rhombohedral Na4MgU3N8 (#166), neutral N vacancy, μ_N at the N-rich limit
functional: ML-r2SCAN
defect formation energy: 2.42 eV

Ni2GeO4 (Pnma), neutral Ni vacancy, Ni-rich
functional: ML-r2SCAN
defect formation energy: 4.42 eV